Source of all values: a machine-learned model estimating the named method's output, not calculations or measurements. Some random noise has been added.

The entry for the Ba(110)/Ni2Si(100) boundary decorated with 1.67 ML of Ti (remark: this method has passed no lab check, and failed one on pairs that react) records the ML-r²SCAN+rVV10 work of separation after relaxation as 1.5 J/m².
Based on ML-r²SCAN+rVV10, the impurity-modified work of separation for Ta2O5(100) coated with Ta(110), with an amount of Mg equivalent to 0.90 ML at the boundary (remark: this method failed a lab check: a work of adhesion's change between two substrates) is estimated at 2.6 J/m².
For the relaxed separation work for Rh(001) bonded to polar orthorhombic hafnia-structured ZrO2(100) with a sheet density of 9.7e14 F atoms per cm² in between (remark: this method failed a lab check: a work of adhesion's change between two substrates), the ML-r²SCAN+rVV10 value is 1.79 J/m².
The ML-r2SCAN result for the relaxed work of adhesion of PdCoO2(01-12) covered first with Mg at an areal density of 8.7 nm^-2 and then with Rh(111) (remark: not checked against measurements) is 1.4 J/m².
In this work, the relaxed work of adhesion for TiN(001) bonded to CaF2(110) with Mn at an areal density of 3.6 nm^-2 in between (remark: this method failed a lab check: a work of adhesion's change between two substrates) at the ML-r²SCAN+rVV10 level is about 0.88 J/m².
Next is the Ir(111)/YF3(111) interface with Si at 7.6 atoms per nm² (remark: this method failed a lab check: a work of adhesion's change between two substrates), where ML-r²SCAN+rVV10 puts the relaxed work of separation (cost per unit area of detaching the film, with the impurity on the more favourable face) at 0.79 J/m².
Entry for AlF3(11-20) coated with Ta(110), with 0.22 ML of N at the boundary (remark: this method failed a lab check: a work of adhesion's change between two substrates): ML-r²SCAN+rVV10 relaxed separation work = 0.7 J/m².
Modelling the Au(001)/Nb2C(01-12) interface with 3.5 B atoms per square nanometre (remark: this method has passed no lab check, and failed one on pairs that react) with ML-r²SCAN+rVV10, one finds that the relaxed work of separation is 3.40 J/m².
Property: relaxed work of separation (cost per unit area of detaching the film, with the impurity on the more favourable face); system: tetragonal zirconia-structured ZrO2(001) coated with Mo(110), with Mg at a dose of 1.1e15 cm^-2 at the boundary (remark: this method failed a lab check: a work of adhesion's change between two substrates); ML-r²SCAN+rVV10 value: 1.80 J/m².
We consider TiN(001)/Hf-terminated SrHfO3(101) with F at a dose of 7.5e14 cm^-2 between film and substrate (remark: this method failed a lab check: a work of adhesion's change between two substrates), for which the ML-r²SCAN+rVV10 work of adhesion (energy per area to part the interface into relaxed surfaces, leaving the impurity where the energy is lower) is about 1.60 J/m².
Question: For Ni(001) in contact with baddeleyite-structured HfO2(001) across an interface containing Ti at a coverage of 1/3 ML (remark: this method failed a lab check: a work of adhesion's change between two substrates), what is the film-substrate work of separation (including relaxation, with the impurity remaining on the surface where it is more stable) in ML-r²SCAN+rVV10? Answer: 2.2 J/m².
If you need the relaxed separation energy per unit area for Zn(0001) bonded to V-terminated V3Si(111) with 5.3e14 Cl atoms per square centimetre in between (remark: this method has passed no lab check, and failed one on pairs that react), ML-r²SCAN+rVV10 gives 0.6 J/m².
The ML-r2SCAN functional places the relaxed film-substrate work of separation for the Sn(100)/LiF(001) boundary decorated with an amount of O equivalent to 1.12 ML (remark: not checked against measurements) at 0.16 J/m².
The ML-r²SCAN+rVV10 functional places the film-substrate work of separation (including relaxation, with the impurity remaining on the surface where it is more stable) for a film of Cr(110) on Ta2C(01-12) with N at an areal density of 4.4 nm^-2 at the interface (remark: this method has passed no lab check, and failed one on pairs that react) at 3.60 J/m².
